trigonal Ti2AuC (P-3m1, No. 164) | ML-r²SCAN | ħω_p: 3.58 eV
a-Te-In-Hf (19 at.% In and 19 at.% Hf, balance Te) | ML-r2SCAN+rVV10 (remark: a learned potential made the glass) | mass density: 6.81 g/cm3
Ti3ZrS8 (P1), Fe on Ti's site | ML-HSE (remark: further charges may be stable) | ε(+/0) − Ev: 0.01 eV
hexagonal NaTaW2N4 (P6_3/mmc, No. 194) | ML-r2SCAN+rVV10 | bulk elastic modulus: 256 GPa